Neural-network predictions (not calculations).

ML-r2SCAN on a learned potential's paths run on TiB2 (I4_1/amd), migration of the B interstitial, path: the easiest finished: migration barrier = 0.46 eV
ML-r2SCAN+rVV10 on a learned potential's paths run on Mg3IrO5 (P-421m), Mg migration by the vacancy mechanism, path: the easiest finished: migration barrier = 0.96 eV